{"compound": "(10-12)-oriented LiZr3Te6 surface", "space_group": "P-31m, #162", "method": "ML-r2SCAN+rVV10", "surface energy [J/m²]": 0.41}
{"compound": "(10-14)-oriented Cs3Pr6Sc3IrO18 surface", "space_group": "R-3, #148", "method": "an ML model of the study of adsorption in HSE06 (starting from r2SCAN's structures)", "adsorption energy of OH by HSE06 [eV]": 0.62}